NbFe2Ru4W (Imm2)
functional: ML-r2SCAN
bulk modulus: 257 GPa

NiPt2B (P-3m1)
functional: ML-r2SCAN
bulk modulus: 232 GPa